Na (110) deposited on TiC (110)
functional: ML-r2SCAN+rVV10
remark: this method failed a lab check
contact angle: 0 degrees

PtGa2ZnSr (P-31m)
functional: ML-DFT-r2SCAN
states at Fermi level: 0.395 per eV per atom

AlGd3O6 (R-3)
functional: ML-DFT-HSE06
electronic polarisability: 14.9 Å³ per formula unit

Ac4B4Br5 (C2/m)
functional: ML-r2SCAN+rVV10
states at the Fermi level: 0.099 per eV per atom

Co2TaGe (I4/mmm)
functional: ML-DFT-r2SCAN
interband ε2 (0.5 eV): 33.7

ZrTiSnO6 (P42nm)
functional: ML-DFT-HSE06
estimated least direct gap with spin-orbit coupling: 3.73 eV

BaSr2(O2)3 (C2/m)
functional: ML-DFT-r2SCAN
estimated least direct gap: 3.16 eV

VInCaF6 (P312)
functional: ML-r2SCAN+U
distance to the next conduction band of its spin: 2.00 eV

Li2NaInF6 (Immm)
functional: ML-r2SCAN+U and HSE06
ionic permittivity: 4.26

film of Fm-3m Pt (111) on Fm-3m Au (111), coincidence cell 3
functional: ML-r2SCAN+rVV10
contact potential: 0.52 eV

Ca4Rb4KAsBr16 (Immm)
functional: ML-DFT-HSE06
estimated least direct gap: 3.99 eV

InGaO3 (P63/mmc), Mg on Ga's site, in the growth that favours it most
functional: ML-r2SCAN with HSE06 band edges
remark: further charges may be stable
formation energy with Fermi level at valence band top (charge 0): 2.00 eV

Bi4Sr4S11 (Pnnm)
functional: ML-r2SCAN+rVV10
distance to the next valence band: 0.001 eV

In2Zn2SrBa (P-3m1)
functional: ML-DFT-r2SCAN
absorption of a small sphere in water (700 to 1350 nm): 5.21 μm²/μm³

Nd5La5Se8N2O4 (P-1)
functional: ML-DFT-r2SCAN
isochoric specific heat at 298 K: 0.257 J/(g K)

Bi2AgO3F (P2_1/m)
functional: ML-r2SCAN+rVV10
highest longitudinal phonon frequency at gamma: 588 cm-1

ZrSc3Cs3Se8 (R-3m)
functional: ML-r2SCAN+rVV10 shifted to the HSE06 gap
refractive index at 589 nm (across c): 2.94

La2Y4Cu3Pd3 (R-3)
functional: ML-DFT-r2SCAN
remark: probably metallic, and in good metals electrons carry most of the heat
minimum lattice thermal conductivity: 0.465 W/(m K)

Ga2InMnN5 (Cm)
functional: ML-DFT-r2SCAN
lead of parallel spins over the best other order: -20 meV per magnetic atom

TiKHO3 (P2_1/c)
functional: ML-r2SCAN+rVV10
mean phonon frequency: 545 cm-1

In3YO6 (Ia-3), Y vacancy, in the growth environment that most promotes this defect
functional: ML-r2SCAN with HSE06 band edges
remark: further charges may be stable
formation energy with Fermi level at valence band top (charge +2): 4.14 eV

AlRu3Rh3 (Cmcm)
functional: ML-DFT-r2SCAN
rms Fermi velocity: 3.11 ×10⁵ m/s

BiOCl (P4/nmm), at T = 300 K
functional: ML-r2SCAN+rVV10
four phonon percent of heat carrying phonons scattering: 10.3

Ho2OSe2 (C2/m)
functional: ML-r2SCAN shifted to the HSE06 gap
birefringence at 589 nm: 0.182